Rough figures, taken from calculations and perturbed at random.

[approximate r²SCAN] The metastable double acceptor level (1-/2-) above E$_v$ for the Ca$_{Al}$–Li$_{Al}$ center in aluminum nitride (AlN) is about 1.23 eV.
Estimated E$_{seg}$ (from bulk Si) for the Si$_{0.75}$Ge$_{0.25}$/Si(110) heterojunction with Be on an interfacial Ge or Si site (1.19·10¹⁴ at./cm²) (remark: the alloy is an ordered stand-in) (approximate r²SCAN): about -0.21 eV.
The approximate HSE06 + SOC prediction for the valence band offset ΔE$_v$ (positive if lower in Ge) of ZnSe0.9375Te0.0625/Ge on Ge(110) is -1.40 eV.
At the approximate HSE06 level, the transition level (1+/1-) above E$_v$ for the Ba$_{Hf}$–Ta$_{Hf}$ center in baddeleyite-type HfO$_2$ (remark: the host may rearrange around Ba_Hf–Ta_Hf(+1)) is 1.93 eV.
The valence band offset ΔE$_v$ (positive if lower in Zn$_{0.0625}$Mg$_{0.9375}$S$_{0.25}$Se$_{0.75}$) that approximate HSE06 + SOC assigns to Hg0.25Cd0.5625Mg0.1875S0.6875Se0.3125/Zn0.0625Mg0.9375S0.25Se0.75 on MgS0.125Se0.875(001) is 0.39 eV.
The approximate HSE06 value of the donor level (1+/0) above E$_v$ for the Nb$_{Hf}$–Si$_{Hf}$ center in monoclinic HfO$_2$ (P2$_1$/c) is 4.36 eV.
The approximate dielectric-dependent hybrid + SOC number for the valence band offset ΔE$_v$ (positive if lower in AgSbO$_3$) of the PbTiO$_3$/AgSbO$_3$ interface on AgSbO$_3$(001) is 0.5 eV.
Question: For ScPdSb(110) [F$\bar{4}$3m]/GaN(110) [F$\bar{4}$3m], what is the conduction band offset ΔE$_c$ (positive if lower in GaN) in approximate r²SCAN+rVV10 with HSE06 band edges? Answer: about -0.1 eV.
